Within ML-HSE, TlCu2TmS4 in C2221 is found to have a formation energy of -0.9 eV/atom. Within ML-r²SCAN, Ca₄Mn₃Si₈AgGe₃Ru in Pmm2 is found to have a shear modulus of 50 GPa. amorphous germanium-selenium-sulfur (37 at.% Ge, 43 at.% Se and 20 at.% S) was studied in ML-r²SCAN with HSE06's shift (remark: a learned potential made the glass; this method failed a lab check), where its predicted Tauc gap equals 1.5 eV. The (210) surface of La3TlO in Pm-3m was studied in ML-r²SCAN+rVV10, where its work function equals 2.9 eV.